Predictions of a model fitted to DFT for known or invented materials (not calculations):

## Au(001)/BaO(001) (rock salt structure) stack
ML-r2SCAN+rVV10 with HSE06 band edges results
electron barrier: 2.30 eV

## orthorhombic CoFe4Ho3O12 (Amm2, orthorhombic)
ML-r2SCAN+U results
bulk modulus: 195 GPa

## orthorhombic La3Ce2Sc2FeGe7 (Ibam, orthorhombic)
ML-r2SCAN results
formation energy: -0.84 eV per atom

## LuCuHfS4 (P4122)
ML-r2SCAN results
mean linear thermal expansion at 300 K: 9.3 ppm/K

## cubic Hg3PbSe4 (P-43m, cubic)
ML-HSEsol results
formation energy: -0.25 eV per atom

## cubic Sr2NiPdH6 (Fm-3m, cubic)
ML-r2SCAN results
plasma frequency: 4.23 eV

## MgPSe3(0001) with a TaIr3(100) overlayer
ML-r2SCAN+rVV10 with HSE06 band edges results
remark: this method failed a lab check
electron barrier: 1.85 eV

## tetragonal Os11IrCu12 (P4/mmm, tetragonal)
ML-r2SCAN, quasi-harmonic to first order results
mean linear thermal expansion at 300 K by r2SCAN: 8.8 10⁻⁶/K

## cubic SiAs2 (Pa-3, cubic), (111) surface plane
an ML model of the study of adsorption in HSE06+D4 (starting from r2SCAN+rVV10's structures) results
adsorption energy of CO by HSE06+D4: -0.55 eV

## Fe58Zr21B21 metallic glass
ML-r2SCAN results
remark: a learned potential made the glass
density: 7.04 g/cm³

## Hg0.375Cd0.125Mg0.5Te/Cd0.25Mg0.75Te on CdTe(001)
ML-HSE06 + spin-orbit coupling results
remark: this method failed a lab check
hole barrier from the first layer into the second: 0.37 eV

## β-Al1.25In0.25Ga0.5O3/β-Al0.5In0.25Ga1.25O3 on β-Al0.25Ga1.75O3(−201)
an ML model of a dielectric-dependent hybrid + spin-orbit coupling results
remark: this method failed a lab check
electron barrier from the first layer into the second: -0.50 eV

## BaHf0.5Sn0.5O3/PbZrO3 on YInO3(001)
an ML model of a dielectric-dependent hybrid + spin-orbit coupling results
remark: this method failed a lab check
hole barrier from the first layer into the second: -1.35 eV

## monoclinic KInCaO3 (P21/m, monoclinic)
ML-r2SCAN results
formation energy: -2.20 eV per atom

## crystalline PtTa on amorphous HfO2
ML-r2SCAN results
remark: a learned potential made the glass; this method failed a lab check
effective work function: 4.20 eV

## FrAs4O6Cl (P21/c)
ML-r2SCAN, quasi-harmonic to first order results
mean linear thermal expansion at 300 K by r2SCAN: 21.1 10⁻⁶/K